Properties predicted by machine learning for known or invented materials (not simulated directly):

## LaIrSi-type BaPtAs, neutral barium vacancy, at the Ba-rich extreme
ML-r2SCAN results
formation energy: 3.38 eV

## BiPd5N (P4/mmm)
ML-r2SCAN results
predicted band gap: 0.00 eV

## Pm-3m HoHg(111) on Cmc21 Si2N2O(110)
ML-r2SCAN+rVV10 with HSE06 band edges results
remark: this method failed a lab check; 4f levels left out
electron barrier: 3.23 eV

## Al2Si7Sb6Pb6O32 (C2)
ML-HSE06 results
predicted band gap: 3.86 eV